Rough figures, taken from calculations and perturbed at random.

As for O-site N neighboring Hf-site Ta in o-HfO2 (Pca2_1, orthorhombic), the metastable charge-state transition level (2-/1-) referenced to the VBM with approximate PBE0 comes out at about 5.9 eV.
As for GaAs/Al0.9375Ga0.0625As0.3125P0.6875 on GaAs(001), the hole barrier from GaAs into Al0.9375Ga0.0625As0.3125P0.6875 with approximate HSE06 + SOC comes out at about 0.7 eV.
[approximate r2SCAN+rVV10] The W_ad (unrelaxed) for the ZrC(100)/monolayer ZrS3 contact is about 0.31 J m⁻².
Evaluating the electron barrier from InAs into In0.5Al0.5As for the InAs/InAlAs (50% In) heterojunction on a (001) InP substrate with approximate HSE06 + SOC gives about 0.64 eV.
When a cubic SrN2O6(110)/monoclinic Zn2V2O7(021) heterostructure is treated with approximate r2SCAN+rVV10 with HSE06 band edges, the hole barrier from SrN2O6 into Zn2V2O7 is about -0.99 eV.
Estimated charge-state transition level (4-/2-) referenced to the VBM for C on Al's site next to Mg on Al's site in alpha-Al2O3 (R-3c) (remark: C_Al–Mg_Al(-4) has rearranged away from the named sites; the host may rearrange around C_Al–Mg_Al(-4); C_Al–Mg_Al(-4) may not be converged) (approximate PBE0): about 6.33 eV.
We report the approximate r2SCAN+rVV10 with HSE06 band edges barrier height Φ_Bp for the HfSiS/monolayer MoS2 contact (remark: this method failed a lab check: a barrier's change between two contacts, against spectra) as 1.40 eV.
Entry for the GaAsP (6.25% P)/AlAsP (87.5% P) heterojunction on a (001) GaP0.8125Sb0.1875 substrate: approximate HSE06 + SOC hole barrier from GaAs0.9375P0.0625 into AlAs0.125P0.875 = about 0.95 eV.
Approximate r2SCAN predicts the band offset shift (Si0.75Ge0.25 − Si) for substitutional Sn on Ge or Si sites at the Si0.75Ge0.25/Si(001) interface (areal density 1.69 × 10¹⁴ cm⁻²) (remark: the alloy is an ordered stand-in) to be about 0.0 eV.
Density functional theory with approximate HSE06 + SOC puts the electron barrier from In0.5625Ga0.4375P into Al0.4375Ga0.5625As for the InGaP (56.25% In)/AlGaAs (43.75% Al) heterojunction on a (110) GaAs substrate at 0.72 eV.
Next is the B_Si defect coordinated to 2 Ge and 2 Si at site 2 in plane 4 of Si0.5Ge0.5/a-Ti0.50(Si,Ge)0.50 junction sample 13, where approximate r2SCAN (VASP, relaxed) puts the n-SBH change at 0.2 eV.
The value we adopt for the approximate r2SCAN charge-state transition level (0/2+) referenced to the VBM of Mg-site Al neighboring O-site F in periclase (MgO) is about 5.04 eV.
Next is S on C's site next to Ti on Si's site in 4H-SiC (P63mc), where approximate r2SCAN puts the lowest energy found at a separation of 3.15 Å relative to the nearest-neighbor pair (charge state +2) at 0.8 eV.
Using approximate HSE06, we find that the interface segregation energy E_seg with respect to bulk Si for substitutional Zn on Ge or Si sites at the Si0.5Ge0.5/Si(110) interface (areal density 1.19 × 10¹⁴ cm⁻²) (remark: the alloy is an ordered stand-in) is -0.55 eV.
